Machine-learning estimates for materials that may not exist (not first-principles results):

Task: estimate the ML-r²SCAN result for Ca3Ga4Sn2P6 (P21) (temperature: 300 K).
Answer: isotopically pure lattice thermal conductivity 2.3 W/(m K)

Task: estimate the ML-r²SCAN result for C19H17NO2 (P-1) (temperature: 300 K).
Answer: isotopically pure lattice thermal conductivity 1.6 W/(m K)

Task: estimate the ML-r²SCAN+rVV10 result for NdGeTaO6 (P312).
Answer: mean lattice thermal conductivity with one isotope of each element at 300 K by the Boltzmann equation in r2SCAN 6 W/(m K)

Task: estimate the ML-r²SCAN result for BaMgGe2N4 (I-4) (at 300 K).
Answer: isotopically pure lattice thermal conductivity 9 W/(m K)

Task: estimate the ML-r²SCAN+rVV10 result for ZnCaTe2 (R3m).
Answer: mean lattice thermal conductivity with one isotope of each element at 300 K by the Boltzmann equation in r2SCAN 2.7 W/(m K)

Q: What does ML-r²SCAN give for CaLa4Si3O13 (P63) (temperature: 300 K)?
A: The isotopically pure lattice thermal conductivity is 1.7 W/(m K).

Task: estimate the ML-r²SCAN+rVV10 result for CsScCdTe3 (Cmcm) (temperature: 300 K).
Answer: isotopically pure lattice thermal conductivity 1.0 W/(m K)

Q: What does ML-r²SCAN+rVV10 give for Cs4KNaSb2 (P-6m2) (temperature: 300 K)?
A: The isotopically pure lattice thermal conductivity is 0.5 W/(m K).